Learned estimates of DFT results for real and hypothetical materials (not simulated directly):

(100)-oriented Cs$_{2}$Ga$_{2}$TeS$_{3}$ surface (space group P1, #1)
functional: ML-r²SCAN
surface energy γ: 0.16 J/m²